ML-HSE06+SOC predicts that AlP0.5625Sb0.4375/Al0.8125Ga0.1875As0.875P0.125 on GaAs(110) (remark: this method failed a lab check) has an electron barrier from the first layer into the second of 0.32 eV.
ML-HSE06+SOC gives a CdxMg1−xS (x = 0.3125)/AlP1−xSbx (x = 0.25) heterostructure on GaAs(001) (remark: this method failed a lab check) an electron barrier from the first layer into the second of 0.00 eV.
ML-HSE06+SOC predicts that an InxGa1−xAs (x = 0.875)/In0.5Al0.5As0.8125P0.1875 heterostructure on In0.25Al0.75As(001) (remark: this method failed a lab check) has an electron barrier from the first layer into the second of 0.79 eV.
ML-HSE06+SOC gives a Hg0.125Mg0.875Se0.0625Te0.9375/ZnTe heterostructure on CdTe(110) (remark: this method failed a lab check) an electron barrier from the first layer into the second of -0.24 eV.
ML-HSE06+SOC gives an In0.4375Al0.1875Ga0.375As0.625P0.375/GaAs1−xPx (x = 0.5) heterostructure on GaAs(001) (remark: this method failed a lab check) an electron barrier from the first layer into the second of 0.25 eV.
ML-HSE06+SOC predicts that an In0.3125Al0.5Ga0.1875As/AlAs1−xPx (x = 0.6875) heterostructure on GaAs(001) (remark: this method failed a lab check) has an electron barrier from the first layer into the second of -0.40 eV.
ML-HSE06+SOC predicts that GaAs0.125P0.875/In0.125Ga0.875P on Al0.375Ga0.625P(001) (remark: this method failed a lab check) has an electron barrier from the first layer into the second of -0.03 eV.
ML-HSE06+SOC gives In0.125Ga0.875As/In0.3125Al0.5625Ga0.125As0.3125P0.6875 on GaAs(001) (remark: this method failed a lab check) an electron barrier from the first layer into the second of 0.31 eV.
ML-HSE06+SOC predicts that a Si1−xGex (x = 0.75)/Si1−xGex (x = 0.96875) heterostructure on In0.1875Al0.8125P(110) (remark: this method failed a lab check) has an electron barrier from the first layer into the second of -0.02 eV.
ML-HSE06+SOC gives InAs0.375P0.625/In0.25Al0.75As0.625Sb0.375 on GaAs(001) (remark: this method failed a lab check) an electron barrier from the first layer into the second of 0.49 eV.
ML-HSE06+SOC predicts that Si0.0625Ge0.9375/Ge on Ge(110) (remark: this method failed a lab check) has an electron barrier from the first layer into the second of 0.01 eV.
ML-HSE06+SOC gives a HgxCd1−xS (x = 0.375)/InxGa1−xAs (x = 0.3125) heterostructure on InP(001) (remark: this method failed a lab check) an electron barrier from the first layer into the second of 0.30 eV.
ML-HSE06+SOC predicts that GaAs0.8125P0.1875/Ge on Si0.25Ge0.75(110) (remark: this method failed a lab check) has an electron barrier from the first layer into the second of -0.12 eV.
ML-HSE06+SOC gives In0.6875Al0.3125As0.5625P0.4375/Zn0.3125Mg0.6875Se on InP(001) (remark: this method failed a lab check) an electron barrier from the first layer into the second of 0.38 eV.
ML-HSE06+SOC gives a MgxZn1−xO (x = 0.125)/MgxZn1−xO (x = 0.3125) heterostructure on Cd0.25Zn0.75O(10−10) (remark: this method failed a lab check) an electron barrier from the first layer into the second of 0.24 eV.
ML-HSE06+SOC predicts that a Ge/Ge heterostructure on Si0.25Ge0.75(001) (remark: this method failed a lab check) has an electron barrier from the first layer into the second of 0.00 eV.
ML-HSE06+SOC predicts that a HgxZn1−xTe (x = 0.625)/HgTe heterostructure on CdTe(110) (remark: this method failed a lab check) has an electron barrier from the first layer into the second of -0.22 eV.
ML-HSE06+SOC gives Si0.6875Ge0.3125/Al0.4375Ga0.5625As on Si0.84375Ge0.15625(110) (remark: this method failed a lab check) an electron barrier from the first layer into the second of 0.21 eV.
ML-HSE06+SOC predicts that an AlxGa1−xAs (x = 0.0625)/AlAs1−xPx (x = 0.6875) heterostructure on Al0.75Ga0.25As(001) (remark: this method failed a lab check) has an electron barrier from the first layer into the second of -0.24 eV.
ML-HSE06+SOC gives Ge/ZnS0.1875Se0.75Te0.0625 on Si(110) (remark: this method failed a lab check) an electron barrier from the first layer into the second of 0.17 eV.
ML-HSE06+SOC predicts that a ZnS1−xSex (x = 0.125)/ZnSe heterostructure on GaP(001) (remark: this method failed a lab check) has an electron barrier from the first layer into the second of -0.09 eV.
ML-HSE06+SOC gives GaSb/Al0.3125Ga0.6875Sb on InP(001) (remark: this method failed a lab check) an electron barrier from the first layer into the second of 0.02 eV.
ML-HSE06+SOC predicts that an AlxGa1−xSb (x = 0.125)/ZnTe heterostructure on InAs(001) (remark: this method failed a lab check) has an electron barrier from the first layer into the second of 0.50 eV.
ML-HSE06+SOC predicts that an In0.1875Al0.125Ga0.6875P/In0.375Al0.3125Ga0.3125P heterostructure on Al0.9375Ga0.0625P(001) (remark: this method failed a lab check) has an electron barrier from the first layer into the second of -0.17 eV.